Task: estimate the ML-HSE06 with spin–orbit coupling result for In0.3125Al0.625Ga0.0625As0.625P0.375/In0.8125Ga0.1875As0.0625P0.9375, (001) orientation, at the in-plane lattice constant of In0.75Al0.25As (remark: this method failed a lab check).
Answer: electron barrier from the first layer into the second -0.41 eV

Q: What does ML-r²SCAN give for RhMg2MnN (space group P4/mmm)?
A: The plasma frequency is 3.98 eV.

Task: estimate the ML-r²SCAN result for RuLi5O4 (space group C2/m).
Answer: formation energy -1.77 eV/atom

Q: What does ML-r²SCAN+rVV10 give for AgTl3MgPuCl12 (space group P-31c)?
A: The hole mass is 2.38 m_e.

Task: estimate the ML-r²SCAN+rVV10 result for SnO(001) on Cu2ZnTeS4(010) (Pmn2_1) (remark: this method failed a lab check).
Answer: work of separation 0.36 J/m²

Q: What does ML-HSE give for BiSbP2 (space group Pm)?
A: The predicted band gap is 0.00 eV.

Task: estimate the ML-r²SCAN+rVV10 with HSE06 band edges result for a film of YF3(111) on RbHoS2(10-14), fit 2 (remark: 4f levels left out).
Answer: valence offset (film less substrate) -5.10 eV

Q: What does ML-r²SCAN+rVV10 give for the Sc2Nb5 (11-20) surface (space group R-3m)?
A: The work function is 4.30 eV.